Estimates for ideal, clean interfaces

## LaPb3 (111)/Ti2Se (010) interface
ML-estimated r2SCAN+rVV10 results
work of separation (WoS): 1.91 J/m²

## HfC (100)/CaO2 (001) interface
ML-estimated r2SCAN+rVV10 results
remark: this method failed a lab check: work of separation
work of separation (WoS): 1.65 J/m²

## Zr5Al3C (0001)/ScB2 (0001) interface
ML-estimated r2SCAN+rVV10 results
work of separation (WoS): 5.96 J/m²

## Zr2Ni (101)/NbSe3 (001) interface
ML-estimated r2SCAN+rVV10 results
work of separation (WoS): 2.91 J/m²

## HoMg (100)/Sc2Se3 (001) interface
ML-estimated r2SCAN+rVV10 results
remark: this method failed a lab check: work of separation
work of separation (WoS): 1.95 J/m²

## cubic ZrO2 (111)/BP (111)A interface
ML-estimated r2SCAN+rVV10 results
work of separation (WoS): 1.6 J/m²

## P-3m1 La2O2S(0001) on Pca21 HfO2(100)
ML-estimated r2SCAN+rVV10 results
work of separation (WoS): 1.71 J/m²

## NaCl (110)/Gd3BiO3 (001) interface
ML-estimated r2SCAN+rVV10 results
work of separation (WoS): 0.62 J/m²

## P63/mmc Nb4AlC3(0001) on C2/m Nb6C5(11-1)
ML-estimated r2SCAN+rVV10 results
work of separation (WoS): 3.94 J/m²

## film of CuPd (110) on Ta2C (0001)
ML-estimated r2SCAN+rVV10 results
remark: this method has passed no lab check, and failed one on pairs that react
interfacial cleavage energy: 4.95 J/m²

## BaNb4O6 (001)/Pt2B (0001) interface
ML-estimated r2SCAN+rVV10 results
work of separation (WoS): 1.79 J/m²

## Fm-3m ThN(100) on I4/mcm Ba3SiO5(001)
ML-estimated r2SCAN+rVV10 results
remark: this method failed a lab check: work of separation
work of separation (WoS): 1.11 J/m²

## PbS (111)/SnO2 (100) interface
ML-estimated r2SCAN+rVV10 results
work of separation (WoS): 0.42 J/m²

## MgF2 (110)/K2S (110) interface
ML-estimated r2SCAN+rVV10 results
work of separation (WoS): 0.52 J/m²

## Re (0001)/Sc2Te3 (001) interface
ML-estimated r2SCAN+rVV10 results
remark: this method failed a lab check: work of separation
work of separation (WoS): 1.54 J/m²

## Zn (10-10)/YSi (010) interface
ML-estimated r2SCAN+rVV10 results
work of separation (WoS): 1.94 J/m²

## TiSi (110)/Th (111) interface
ML-estimated r2SCAN+rVV10 results
work of separation (WoS): 2.54 J/m²

## Pnma SrIn2O4(100) on P-3m1 AgScSe2(10-10)
ML-estimated r2SCAN+rVV10 results
work of separation (WoS): 1.11 J/m²

## FeRh (100)/MoP2 (010) interface
ML-estimated r2SCAN+rVV10 results
work of separation (WoS): 3.4 J/m²

## Sm2O2S (01-11)/SrCaSi (101) interface
ML-estimated r2SCAN+rVV10 results
work of separation (WoS): 1.07 J/m²

## TaN (11-20) [P-6m2]/Cu3TaSe4 (110) interface
ML-estimated r2SCAN+rVV10 results
remark: this method failed a lab check: work of separation
work of separation (WoS): 1.56 J/m²

## Ti3SiC2 (0001)/TlF (100) interface
ML-estimated r2SCAN+rVV10 results
remark: this method failed a lab check: work of separation
work of separation (WoS): 1.3 J/m²

## Fm-3m Co2MnGa(110) on F-43m NbFeSb(110)
ML-estimated r2SCAN+rVV10 results
remark: this method failed a lab check: work of separation
work of separation (WoS): 4.22 J/m²

## Fm-3m Co2FeAl(111) on Fm-3m Ca(111)
ML-estimated r2SCAN+rVV10 results
work of separation (WoS): 3.11 J/m²